A fitted model's guesses for real and hypothetical materials:

ML-r²SCAN run on cubic CaYCuZn in F-43m finished: Drude plasma energy ħΩ_p = 4.84 eV
ML-r²SCAN run on tetragonal La2Pt3SnSi4 in P-4m2 finished: Drude plasma energy ħΩ_p = 3.96 eV
ML-r²SCAN run on tetragonal NdAu4Al8 in I4/mmm finished: Drude plasma energy ħΩ_p = 4.26 eV
ML-r²SCAN run on rhombohedral ordered BaAl0.75Ga0.25Zn2Pd in R3m finished: Drude plasma energy ħΩ_p = 3.39 eV
ML-r²SCAN run on Os2MnAl in Fm-3m finished: Drude plasma energy ħΩ_p = 2.67 eV
ML-r2SCAN+rVV10 run on orthorhombic ordered In0.75Al0.25Te in Pmn2_1 finished: Drude plasma energy ħΩ_p = 1.95 eV
ML-r²SCAN run on orthorhombic Y3PdZn3 in Imm2 finished: Drude plasma energy ħΩ_p = 3.32 eV
ML-r²SCAN run on monoclinic W4B in C2/m finished: Drude plasma energy ħΩ_p = 5.13 eV
ML-r2SCAN, from the Fermi surface run on monoclinic Ta2Ga3 in C2/m finished: average plasma frequency ω_p = 3.97 eV
ML-r²SCAN run on tetragonal Mn8Nb9V3Pt4 in P4/mmm finished: Drude plasma energy ħΩ_p = 2.96 eV
ML-r²SCAN run on tetragonal Ti4Fe3Ru in P4/mmm finished: Drude plasma energy ħΩ_p = 3.52 eV
ML-r²SCAN run on tetragonal SrCa2RhIn in P4/mmm finished: Drude plasma energy ħΩ_p = 3.37 eV